Please note that all values here are machine-learned estimates of the indicated method's results, not actual calculations or measurements. Some random noise has been added.

Method: surrogate r2SCAN meta-GGA; property: work of separation; structure: the Al$_3$Sc (111)/AlF$_3$ (01$\bar{1}$2) (rhombohedral trifluoride type) interface after the addition of 0.15 ML of C (remark: not checked against measurements); value: about 0.8 J/m^2.
For the defect binding energy (pair and separate parts all uncharged, positive means bound) of a complex of an adsorbed Cu atom and one vanadium atom adsorbed on the sheet at nearest-neighbour separation in 1L-MoS$_2$, surrogate HSE06 hybrid DFT yields about 2.2 eV.
Surrogate HSE06 hybrid DFT predicts the E_b (> 0 is attractive) for neutral defects for the sulfur–antimony complex (S_O–Sb_O) in cassiterite (tin dioxide) to be -0.4 eV.
We consider the Pd (111)/C-terminated WC (0001) (tungsten carbide type) boundary decorated with 0.23 ML of Zr (remark: not checked against measurements), for which the surrogate r2SCAN meta-GGA film-substrate work of separation (including relaxation, with the impurity remaining on the surface where it is more stable) is about 2.96 J/m^2.
For the binding energy (positive if they attract) (between neutral defects) of the germanium–indium complex (Ge_Si–In_Si) in Si-I, surrogate HSE06 hybrid DFT yields 0.3 eV.
For the Ga (010)/CaTiO$_3$ (001) (orthorhombic perovskite type) stack with O at an areal density of 8.9 nm^-2 between the layers (remark: this method failed a lab check: a work of adhesion's change between two substrates), the relaxed adhesion energy (work per area to split the interface, minimized over which surface keeps the impurity) at the surrogate r2SCAN+rVV10 level of theory is 1.5 J/m^2.
Density functional theory with surrogate r2SCAN+rVV10 puts the interfacial work of separation for ZrC (001) (rock salt type) covered first with an amount of Cl equivalent to 1.25 ML and then with In (101) (remark: this method has passed no lab check, and failed one on pairs that react) at 1.0 J/m^2.
The work of separation after relaxation that surrogate r2SCAN+rVV10 assigns to Sr (001) deposited over Cl at 10.4 atoms per nm² on SnO (001) (litharge type) (remark: this method failed a lab check: a work of adhesion's change between two substrates) is 0.4 J/m^2.
The surrogate r2SCAN+rVV10 prediction for the separation energy per unit area (after relaxation, impurity kept on the side that minimizes the energy) of Al (111) on HfO$_2$ (101) (tetragonal zirconia structure) with an amount of H equivalent to 0.57 ML trapped beneath the film (remark: this method failed a lab check: a work of adhesion's change between two substrates) is 0.9 J/m^2.
At the surrogate r2SCAN+rVV10 level, the work of separation after relaxation for Cu (111) deposited over C impurities at 1.1e15 cm⁻² on SrO-terminated SrTiO$_3$ (001) (cubic perovskite type) (remark: this method failed a lab check: a work of adhesion's change between two substrates) is 1.1 J/m^2.
Estimated binding energy (positive if they attract) (between neutral defects) for N on Si's site next to Pd on Si's site in diamond cubic Si (Fd-3m) (surrogate HSE06 hybrid DFT): 2.4 eV.
Next is a Fe–Sc defect pair (Fe(Y)–Sc(Y)) in C-type yttria, where surrogate HSE06 hybrid DFT puts the binding energy of the complex (energy cost of separating the pair) for neutral defects at about 0.8 eV.
In surrogate r2SCAN meta-GGA, the separation energy per unit area (after relaxation, impurity kept on the side that minimizes the energy) associated with MgWO$_4$ (010) (wolframite type) covered first with 4.4e14 F atoms per square centimetre and then with Co (0001) (remark: not checked against measurements) is 0.5 J/m^2.
Surrogate r2SCAN+rVV10 | the Pd (111)/Pt-terminated PtCoO$_2$ (0001) (delafossite type) interface with 8.3 F atoms per square nanometre (remark: this method has passed no lab check, and failed one on pairs that react) | relaxed interfacial work of separation | 2.1 J/m^2
